Formula & Method & Remark & Formation energy [eV/atom] \\
\hline
Zr0.6Y0.4O1.52N0.19 glass & ML-r²SCAN+rVV10 & a learned potential made the glass & -3.50 \\
Ge32Sb23Te21Se24 glass (at.%) & ML-r²SCAN+rVV10 & a learned potential made the glass & -0.01 \\